Estimates only: a machine-learned model predicted what each named method would give, and no value below is a calculation or measurement. Some random noise has been added.

This section concerns the nearest-neighbour configuration of substitutional Cr on the Si site and a vacancy on the Ge sublattice in SiGe, ordered as zinc blende (the real alloy is random), whose neutral-pair binding energy in ML-HSE06 is about 1.32 eV.
Within the ML-HSE06 approximation, the neutral-state binding energy for silicon with the Al-on-Si substitution sitting right next to In occupying one Si site takes the value about 0.0 eV.
Next is one Zn atom in an interstitial position immediately neighbouring the Ag-on-Ge substitution in Ge, where ML-HSE06 puts the binding energy (energy released when two neutral defects form a neutral pair) at about 1.8 eV.
In the case of the nearest-neighbour pair of one Zr atom in an interstitial position and a single Ta interstitial in germanium, the complex binding energy (sum of the two neutral formation energies minus that of the neutral pair) from ML-HSE06 is 1.6 eV.
Within ML-HSE06, the neutral-pair binding energy (positive when the pair is more stable than its separate neutral parts) for a defect pair in SiGe, ordered as zinc blende (the real alloy is random) with substitutional Cr on the Ge site next to Sn at a site normally held by Si comes to 0.5 eV.
ML-HSE06 | the defect in Ge made by adding interstitial Pd to a vacant site bordered by four Si in substitutional positions (remark: all defects neutral) | interstitial trapping energy | 4.0 eV
For interstitial Hf and the Sn-on-Ge substitution in adjacent positions in the Ge lattice (remark: all defects neutral), we find the ML-HSE06 pairwise binding energy to be 0.4 eV.
In the case of the defect in germanium made by adding Li at an interstitial site to a vacancy whose nearest neighbours include one Ga (remark: all defects neutral), the stepwise interstitial binding energy from ML-HSE06 is 1.5 eV.
Property: pair binding energy (energy of the isolated neutral defects minus that of the neutral pair); system: a single Sr atom replacing Si with Ru on a host lattice site as its nearest neighbour in Si; ML-HSE06 value: about 1.8 eV.
At the ML-HSE06 level, the total binding energy (energy released on assembling the neutral cluster from isolated neutral defects) for a dopant-vacancy complex of composition Ga2Sb2V in Ge is 3.93 eV.
For a vacancy on the Si sublattice paired with the Li_Si substitutional defect at nearest-neighbour distance in SiGe, ordered as zinc blende (the real alloy is random), the pairing energy (isolated neutral defects minus neutral pair, positive if bound) at the ML-HSE06 level of theory is 1.6 eV.
Q: What is the ML-HSE06 interstitial trapping energy (energy before capture minus energy after, neutral charge states throughout) for interstitial Fe held at a vacant site bordered by three Be in substitutional positions in Si (Fd-3m)? A: 1.99 eV.
Here the defect-defect binding energy for the 1NN complex of one vanadium atom in an interstitial position with substitutional O on the Si site in SiGe, ordered as zinc blende (the real alloy is random) (remark: all defects neutral) is given by ML-HSE06 as 2.8 eV.
If ML-HSE06 is used for the Hf interstitial in the first coordination shell of an extra Cl atom between lattice sites in Ge, the resulting pair binding energy (energy of the isolated neutral defects minus that of the neutral pair) is 0.6 eV.
For an extra Sc atom between lattice sites attached to a cluster of four Be substituted next to a vacancy in Si (Fd-3m), ML-HSE06 gives the incremental binding energy (separate cluster and interstitial minus the combined complex, all neutral) as 2.55 eV.
